A fitted model's guesses for real and hypothetical materials (not first-principles results).

compound & space group & system & functional & remark & result \\
\hline
TiCuF6 & R-3 & at 300 K & ML-r2SCAN meta-GGA & - & isotopically pure κ$_{ph}$ 3.9 W/(m K) \\
rhombohedral LaAlO$_3$ (10$\bar{1}$4) covered by tetragonal MnGa (001) & - & - & ML-r²SCAN+rVV10 & this method failed a lab check & work of separation per unit area 1.62 J/m2 \\
Pmc21 AlGaN2(100) [wurtzite (11-20)] on P4mm BaTiO3(100), fit 3 & - & - & ML-r²SCAN+rVV10 with HSE06 band edges & - & valence band offset ΔE$_v$ (positive if lower in the substrate) 0.93 eV \\
O2 Te1 Zn3 & I4/mmm & - & ML-r²SCAN+rVV10 & - & predicted band gap 0.00 eV \\
orthorhombic CaB$_2$O$_4$ (101) covered by hexagonal Mg (0001) & - & - & ML-r²SCAN+rVV10 & this method failed a lab check & work of separation per unit area 0.45 J/m2 \\
Y & P63/mmc & dilute Fe solute & ML-r2SCAN meta-GGA & - & impurity solution energy relative to its pure element 1.19 eV \\
CsIn2CuTe5Se5 & P-1 & - & ML-r²SCAN and r²SCAN+rVV10 & - & ε$_∞$ 9.6 \\
CaGe2Y2 & R-3m & - & ML-r2SCAN meta-GGA & - & modulus of rigidity 32.8 GPa \\
Ir (001) bonded to V-terminated 211 MAX-type V$_2$AlC (0001) & - & - & ML-r²SCAN+rVV10 & this method failed a lab check & interface separation energy 6.59 J/m2 \\
Lu1 Nb1 O4 & C2/c & substitutional molybdenum impurity at the niobium site (Mo$_{Nb}$) & ML-HSE06 hybrid DFT & further charges may be stable & trap level E$_t$ − E$_v$ (0/+1) 3.41 eV \\
cubic ZnAl$_2$S$_4$ (100) covered by hexagonal C (0001) & - & - & ML-r²SCAN+rVV10 & this method failed a lab check & work of separation per unit area 0.21 J/m2 \\
cubic LaRh$_2$ (100)/monoclinic VS$_4$ (11$\bar{1}$) interface & - & - & ML-r²SCAN+rVV10 with HSE06 band edges & this method failed a lab check & Φ$_{Bn}$ 0.77 eV \\
Rb2Rh2USe6 & C2/m & - & ML-r²SCAN+rVV10 & - & electron band mass 1.32 m₀ \\
C9 Ge1 In1 Mg4 Nb6 Ta6(13$\bar{3}$) & Cm & - & an ML model of the study of adsorption in HSE06 (starting from r²SCAN's structures) & - & HSE06 adsorption energy of C 1.47 eV \\
Ac3AlO6 & Cmc21 & Sr on Ac's site, in the growth that favours it most & ML-r²SCAN with HSE06 band edges & further charges may be stable & defect formation enthalpy with the Fermi energy at midgap -0.26 eV \\
a-Ga$_5$Ge$_{30}$Si$_3$Sb$_{59}$Te$_3$ & - & - & an ML model of a learned potential & - & mass per unit volume 5.53 g/cm³ \\